Approximate values from a learned model for possibly hypothetical materials (not simulated directly)

When ErY15Se24 [C2, No. 5] (T/K = 300) is calculated with ML-r²SCAN, the cutoff frequency for 50% of the phonon heat transport is 36 cm^-1.
When SrBe2N2 [P-3m1] (at 300 K) is calculated with ML-r²SCAN, the cutoff frequency for 50% of the phonon heat transport is 130 cm^-1.
When BaFeGaO6 [P312, No. 149] (T/K = 300) is calculated with ML-r2SCAN+U, the cutoff frequency for 50% of the phonon heat transport is 58 cm^-1.
We ran ML-r2SCAN+U on Cs2CrF5 [Pnma, No. 62] (T/K = 300) and found that its cutoff frequency for 50% of the phonon heat transport is 34 cm^-1.
When LiEu2(CN2)I3 [Fd-3m, No. 227] (T/K = 300) is calculated with ML-r²SCAN, the cutoff frequency for 50% of the phonon heat transport is 29 cm^-1.
We ran ML-r2SCAN+U on TaGaF6 [P-1] (at 300 K) and found that its cutoff frequency for 50% of the phonon heat transport is 49 cm^-1.
We ran ML-r²SCAN on ordered In0.75Al0.25P [P-43m, No. 215] (T/K = 300) and found that its cutoff frequency for 50% of the phonon heat transport is 46 cm^-1.
When Zr2Sb2O7 [C2/c] (at 300 K) is calculated with ML-r²SCAN, the cutoff frequency for 50% of the phonon heat transport is 47 cm^-1.
We ran ML-r²SCAN on BaGdH5 [P63/m] (at 300 K) and found that its cutoff frequency for 50% of the phonon heat transport is 54 cm^-1.
We ran ML-r2SCAN+U on CdNbTaO6 [P42nm, No. 102] (T/K = 300) and found that its cutoff frequency for 50% of the phonon heat transport is 64 cm^-1.
We ran ML-r2SCAN+rVV10 on ordered Ba0.1875Sr0.75Ca0.0625Te0.25S0.75 [Pm-3m, No. 221] (T/K = 300) and found that its cutoff frequency for 50% of the phonon heat transport is 44 cm^-1.
We ran ML-r2SCAN+rVV10 on diantimony trisulfide [P-3m1, No. 164] (T/K = 300) and found that its cutoff frequency for 50% of the phonon heat transport is 42 cm^-1.
When Ba3Sr3Sb8O26 [C2/m] (at 300 K) is calculated with ML-r2SCAN+U, the cutoff frequency for 50% of the phonon heat transport is 52 cm^-1.
We ran ML-r2SCAN+rVV10 on Sn2TeSe [Pm] (at 300 K) and found that its cutoff frequency for 50% of the phonon heat transport is 43 cm^-1.
When RbHo2Ag3Te5 [Cmcm, No. 63] (T/K = 300) is calculated with ML-r2SCAN+rVV10, the cutoff frequency for 50% of the phonon heat transport is 20 cm^-1.
When Ba4Ca3IrO9 [Pm-3n] (at 300 K) is calculated with ML-r²SCAN, the cutoff frequency for 50% of the phonon heat transport is 59 cm^-1.
We ran ML-r²SCAN on ordered SrHf0.25Ti0.75O3 [P-1, No. 2] (T/K = 300) and found that its cutoff frequency for 50% of the phonon heat transport is 125 cm^-1.
We ran ML-r²SCAN on Gd2SiS4Te [Pbcm, No. 57] (T/K = 300) and found that its cutoff frequency for 50% of the phonon heat transport is 39 cm^-1.
We ran ML-r2SCAN+U on Ag2Mn3(HPO3)4 [R-3m] (at 300 K) and found that its cutoff frequency for 50% of the phonon heat transport is 56 cm^-1.
We ran ML-r²SCAN on NdPtSbO6 [P312, No. 149] (T/K = 300) and found that its cutoff frequency for 50% of the phonon heat transport is 69 cm^-1.
When CaCo2S4 [Fd-3m, No. 227] (T/K = 300) is calculated with ML-r²SCAN, the cutoff frequency for 50% of the phonon heat transport is 67 cm^-1.
We ran ML-r²SCAN on MgAl2Te4 [P21/m, No. 11] (T/K = 300) and found that its cutoff frequency for 50% of the phonon heat transport is 36 cm^-1.
When As2Bi2Sb2O9 [Pbam, No. 55] (T/K = 300) is calculated with ML-r²SCAN, the cutoff frequency for 50% of the phonon heat transport is 30 cm^-1.
We ran ML-r²SCAN on Sc4BN5 [Cmc21, No. 36] (T/K = 300) and found that its cutoff frequency for 50% of the phonon heat transport is 115 cm^-1.